Machine-learning estimates, not calculations

## 4H-SiC (space group P63mc), complex of a hafnium atom occupying a silicon site and an oxygen atom occupying a carbon site
estimated HSE06 results
remark: shallow levels aren't counted
transition level above valence band (+2/+1): 1.88 eV

## rhombohedral LaAlO3, complex of a single Y atom replacing La and Si at a site normally held by La at nearest-neighbour separation
ML-predicted HSE06 results
remark: shallow levels aren't counted
ε(+2/+1) above the valence band maximum: 0.21 eV

## wurtzite BeO, Te substituting for O adjacent to Zr occupying one Be site
ML-predicted HSE06 results
remark: shallow levels aren't counted
+4/+3 level relative to the VBM: 0.64 eV

## wurtzite GaN, first-neighbour pair formed by the Mn interstitial and the Sc_Ga substitutional defect
ML-predicted HSE06 results
remark: shallow levels aren't counted
transition level above valence band (+2/+1): 1.63 eV

## tetragonal SrTiO3 (space group I4/mcm), extra, interstitial cobalt atom beside a vacancy on the oxygen site
ML-predicted HSE06 results
remark: shallow levels aren't counted
location of ε(+3/+2) above the valence band edge: 3.28 eV

## diamond, nearest-neighbor pair of Co in place of one C atom and substitutional As on the C sublattice
ML-estimated HSE06 results
remark: shallow levels aren't counted
transition level for +2/+1 relative to the VBM: 0.31 eV

## low quartz (SiO2), one Nb atom in place of a host Si atom directly beside Ag occupying one Si site
ML-predicted HSE06 results
remark: shallow levels aren't counted
transition level for -2/-3 relative to the VBM: 7.05 eV

## wurtzite AlN (space group P63mc), complex of an As_N substitution and a Be_Al substitution
ML-predicted HSE06 results
remark: shallow levels aren't counted
ε(+1/0) above the valence band maximum: 1.56 eV

## bixbyite In2O3, nearest-neighbour configuration of S substituting for O and the Ca-on-In substitution
ML-predicted HSE06 results
remark: shallow levels aren't counted
ε(+3/+1) referenced to the valence band edge: 1.34 eV

## polar orthorhombic HfO2, Lu on Hf's site next to Te on O's site
surrogate HSE06 results
remark: shallow levels aren't counted
transition level for +3/+1 relative to the VBM: 1.42 eV

## wurtzite ZnO, C at a site normally held by Zn paired with Cd at a site normally held by Zn at nearest-neighbour distance
surrogate HSE06 results
remark: shallow levels aren't counted
transition level above valence band (+2/0): 2.24 eV

## diamond-cubic Ge (space group Fd-3m), interstitial sodium beside interstitial iron
ML-predicted HSE06 results
remark: shallow levels aren't counted
thermodynamic +2/+1 level above the valence band: 0.2 eV

## rutile SnO2 (space group P42/mnm), B on Sn's site next to P on Sn's site
estimated HSE06 results
remark: shallow levels aren't counted
+2/+1 charge-state transition energy above the VBM: 0.43 eV

## ZnTe (space group F-43m), Ti_Zn-Na_i pair
surrogate HSE06 results
remark: shallow levels aren't counted
(+3/+2) level measured from the valence band maximum: 0.06 eV

## hafnon (HfSiO4), Ag_Hf-Si_i complex
ML-estimated HSE06 results
remark: shallow levels aren't counted
transition level above valence band (-3/-4): 7.02 eV

## ZB InP, vacant In site paired with the Ga_P substitutional defect at nearest-neighbour distance
surrogate HSE06 results
remark: shallow levels aren't counted
transition level above valence band (+3/+2): 0.07 eV

## theta-Al2O3 (space group C2/m), C_O-Sr_Al pair
ML-HSE06 results
remark: shallow levels aren't counted
ε(-2/-3) referenced to the valence band edge: 5.35 eV

## bixbyite Sc2O3, N replacing an O atom beside Cl replacing an O atom
surrogate HSE06 results
remark: shallow levels aren't counted
+1/0 level relative to the VBM: 2.01 eV

## β-Ga2O3, S_O-C_i complex
ML-HSE06 results
remark: shallow levels aren't counted
transition level above valence band (+2/+1): 2.45 eV

## bulk hexagonal BN, complex of a Ta_B substitution and interstitial Fe
ML-predicted HSE06 results
remark: shallow levels aren't counted
E(+3/+2) − E_VBM: 1.09 eV

## cubic BAs (space group F-43m), first-neighbour pair formed by P occupying one As site and Li at a site normally held by B
ML-predicted HSE06 results
remark: shallow levels aren't counted
0/-1 thermodynamic level (from VBM): 0.52 eV

## fluorite CeO2, complex of interstitial Be and Y occupying one Ce site at nearest-neighbour separation
estimated HSE06 results
remark: shallow levels aren't counted
location of ε(+2/+1) above the valence band edge: 0.41 eV

## β-silicon nitride (space group P63/m, hexagonal), Al replacing Si complexed with an interstitial vanadium atom
estimated DFT-HSE06 results
remark: shallow levels aren't counted
(-/2-) double acceptor level above the valence band: 5.46 eV

## CuAu-type InGaAs2, Re occupying one Ga site in the first coordination shell of Cl substituting for As, an ordered alloy
ML-HSE06 results
remark: shallow levels aren't counted
position of the +2/+1 level above the VBM: 0.44 eV

## InGaZnO4 (space group P2/m), V_O vacancy beside K on the Ga site, an ordered alloy
ML-HSE06 results
remark: shallow levels aren't counted
+1/0 thermodynamic level (from VBM): 0.65 eV

## α-SnO (space group P4/nmm), first-neighbour pair formed by the La_Sn substitutional defect and In at a site normally held by Sn
ML-estimated HSE06 results
remark: shallow levels aren't counted
E(0/-2) − E_VBM: 0.59 eV

## Hf0.5Zr0.5O2 in hafnia's polar orthorhombic form, with Hf and Zr in alternate (001) planes, In_Zr substitution paired with Ta substituting for Hf
surrogate HSE06 results
remark: shallow levels aren't counted
0/-1 level, VBM-referenced: 4.82 eV

## diamond cubic Si (space group Fd-3m), S on Si's site next to interstitial Na
ML-HSE06 results
remark: shallow levels aren't counted
ε(+1/0) − E_V: 1.04 eV

## monoclinic ZrO2 (space group P21/c), In substituting for Zr as a nearest neighbour of an interstitial Co atom
ML-HSE06 results
remark: shallow levels aren't counted
ε(0/-1) above the valence band maximum: 4.14 eV

## hexagonal GeO2, vacancy of O next to interstitial Li
ML-estimated HSE06 results
remark: shallow levels aren't counted
ε(+3/+1) above the valence band maximum: 2.01 eV

## cubic GaSb, nearest-neighbor pair of Ga in place of one Sb atom and a Fe atom occupying a Ga site
estimated HSE06 results
remark: shallow levels aren't counted
-1/-2 charge-state transition energy above the VBM: 0.53 eV